Estimated by a model fitted to DFT

compound; space group; system; theory; remark; transition level below conduction band (+2/+1) [eV]
diamond cubic Si; Fd-3m; complex formed by a Cr interstitial and a vanadium interstitial; surrogate HSE06; shallow levels aren't counted; 0.86